ML estimates for real and hypothetical materials (not simulated directly).

We ran ML-r2SCAN+rVV10 on the (21-30) facet of cesium iron telluride (CsFe3Te3) in No. 176 and found that its surface energy is 0.32 J/m². We ran ML-DFT-r2SCAN on the intermetallic La8RuRh2Ir (101) surface in No. 10 and found that its work function is 2.68 eV. When the Ti2Ga3–GaAs(001) interface is calculated with ML-r2SCAN with HSE06 band edges (remark: this method failed a lab check), the electron barrier is 0.55 eV. When Hf2Tl2Zn3Se6S2 in No. 8 is calculated with ML-DFT-HSE06, the estimated band gap is 2.10 eV.